ML PdSe₂ supported on In(101); ML-r2SCAN+rVV10 with HSE06 band edges (remark: this method failed a lab check); electron barrier: 0.61 eV
Cs₃CoI₅ (No. 62); ML-r2SCAN+U+rVV10; electron effective mass: 36 m_e